Estimates, from a fitted model

# ML-estimated band gap [electron-volts]; ML-estimated melting point T_m [K]; ML-estimated total thermal conductivity [W m⁻¹ K⁻¹]; ML-estimated ε_∞; ML-estimated Debye temperature θ_D [K]
SrEu2CuO5 is 2.02, 1900, 3.74, 5.4, 356
In0.04Ga0.96N is 3.10, 2200, 52, 5.1, 613
Na0.9215Ag0.0485S2 is 2.17, 600, 1.21, 4.2, 249
LaLiSiTe4 is 1.39, 1100, 0.84, 7.9, 174
Ga2P4Sr3 is 1.61, 1500, 2.23, 8, 309
CsGeAsSe5 is 1.79, 780, 0.65, 6.1, 155
HgSnBaTe4 (Ama2, no. 40) is 1.21, 1000, 0.442, 9, 137
HgTiSe3 (P2_1/c, no. 14) is 0.78, 1000, 0.64, 12, 175
Lu4TiS4O4 is 1.04, 1900, 1.95, 6.0, 312
NbSnIr0.8Co0.2 is 0.74, 1800, 6.4, 20, 323
SrAlScSe4 is 2.44, 1400, 1.07, 5.8, 237
Sb0.86Ga1.14Se0.3 is 0.69, 1000, 8.5, 13, 267
GaLi2KGe2Se5 is 2.10, 860, 0.84, 6.1, 211
Cu3NbS3.87Se0.13 is 2.55, 1400, 3.67, 5.6, 289
SrW0.05Mo5.95S8 is 0.54, 1700, 2.27, 12, 308
CrCs5Se4 (P2_1/m, no. 11) is 1.64, 1000, 0.61, 4.0, 117
SnSb1.8Y0.2Te4 is 0.39, 870, 0.64, 40, 171
EuAl2Se3.99S0.01 is 2.76, 1500, 1.40, 4.9, 229
Mg0.98Sr0.02TeMoO6 is 3.65, 1100, 1.86, 4.2, 347
KNa0.05Cu0.95SnSe3 is 1.24, 900, 0.65, 6.7, 179
P2PtSe7 is 1.29, 770, 2.87, 9, 171
Ca0.9Sr0.1Si2B2O8 is 8.09, 1500, 3.79, 2.6, 714
InCuGe0.8Si0.2S4 is 2.32, 1200, 1.73, 6.1, 275
SnCaAs2 (I-42d, no. 122) is 0.89, 1100, 2.78, 10, 207